## (001)-oriented tetragonal Ba4Hf3Se10 surface in I4/mmm, no. 139
ML-r2SCAN+rVV10 results
ionization potential: 4.33 eV

## (010)-oriented monoclinic Zr2Ni2InSb surface in Pm, no. 6
ML-DFT (r2SCAN) results
ionization potential: 4.08 eV

## (010)-oriented triclinic C6H4O2NBr surface in P-1, no. 2
ML-DFT (r2SCAN) results
ionization potential: 5.90 eV

## (100)-oriented cubic Na3AgTa2Nb2O12 surface in Pn-3, no. 201
ML-DFT (r2SCAN) results
ionization potential: 5.07 eV

## (130)-oriented orthorhombic Mg3SeS2 surface in Cmc21, no. 36
ML-r2SCAN+rVV10 results
ionization potential: 6.51 eV

## (0001)-oriented hexagonal RbLaS2 surface in P63/mmc, no. 194
ML-r2SCAN+rVV10 results
ionization potential: 2.30 eV

## (0001)-oriented hexagonal CsTaMo3Se6S2 surface in P-6m2, no. 187
ML-r2SCAN+rVV10 results
ionization potential: 2.39 eV

## NaNi2CoO6 in Cm, (001) surface
ML-r2SCAN+U results
ionization potential: 4.32 eV

## LiInS2 in R-3m, (01-18) surface
ML-r2SCAN+D4 results
ionization potential: 6.00 eV

## (010)-oriented monoclinic GeTe2 surface in P21/c, no. 14
ML-r2SCAN+rVV10 results
ionization potential: 5.09 eV

## (110)-oriented cubic K2B6H6 surface in Fm-3m, no. 225
ML-DFT (r2SCAN) results
ionization potential: 6.31 eV

## (10-1)-oriented monoclinic HgGaAlGeAs4 surface in P21, no. 4
ML-DFT (r2SCAN) results
ionization potential: 5.20 eV

## (110)-oriented orthorhombic MgTeO4 surface in Pnc2, no. 30
ML-DFT (r2SCAN) results
ionization potential: 7.69 eV

## (211)-oriented orthorhombic NaLaTi2O6 surface in Pmn21, no. 31
ML-DFT (r2SCAN) results
ionization potential: 6.49 eV

## (10-11)-oriented trigonal MgNi4O5 surface in P3m1, no. 156
ML-DFT (r2SCAN) results
ionization potential: 4.26 eV

## (001)-oriented tetragonal Sb2O5 surface in P4/n, no. 85
ML-r2SCAN+D4 results
ionization potential: 8.49 eV

## (010)-oriented orthorhombic CsLiSO4 surface in Pna21, no. 33
ML-DFT (r2SCAN) results
ionization potential: 6.13 eV

## (101)-oriented monoclinic CuSe2O7 surface in C2/c, no. 15
ML-r2SCAN+U results
ionization potential: 8.71 eV

## (101)-oriented tetragonal BeWO4 surface in I41/a, no. 88
ML-DFT (r2SCAN) results
ionization potential: 7.86 eV

## (101)-oriented monoclinic TlBiUO6 surface in P2/c, no. 13
ML-DFT (r2SCAN) results
ionization potential: 6.34 eV

## (100)-oriented orthorhombic KAsTiS3 surface in Pnma, no. 62
ML-DFT (r2SCAN) results
ionization potential: 3.60 eV

## (120)-oriented tetragonal Ga4SnTe4 surface in I-4, no. 82
ML-DFT (r2SCAN) results
ionization potential: 5.11 eV

## MgCdTa4O12 in Cmmm, (010) surface
ML-DFT (r2SCAN) results
ionization potential: 7.55 eV

## (001)-oriented triclinic In2Si4O11 surface in P-1, no. 2
ML-r2SCAN+rVV10 results
ionization potential: 7.65 eV

## Tl5SrTiTaS8 in P21212, (001) surface
ML-r2SCAN+rVV10 results
ionization potential: 5.77 eV

## Na4TeO5 in P-1, (110) surface
ML-DFT (r2SCAN) results
ionization potential: 4.69 eV

## Ba4PdO6 in R-3c, (11-20) surface
ML-DFT (r2SCAN) results
ionization potential: 3.01 eV

## (011)-oriented orthorhombic MoBr3 surface in Pmmn, no. 59
ML-r2SCAN+rVV10 results
ionization potential: 6.36 eV

## V2P24O41 in P222, (100) surface
ML-DFT (r2SCAN) results
ionization potential: 5.25 eV

## (0001)-oriented rhombohedral Cs4La3BiS8 surface in R-3m, no. 166
ML-r2SCAN+rVV10 results
ionization potential: 2.35 eV

## (010)-oriented orthorhombic Li2HgSiSe3S surface in Pmn21, no. 31
ML-DFT (r2SCAN) results
ionization potential: 5.89 eV

## (01-14)-oriented trigonal Sr3CaMg2Mo2O12 surface in P3, no. 143
ML-DFT (r2SCAN) results
ionization potential: 5.90 eV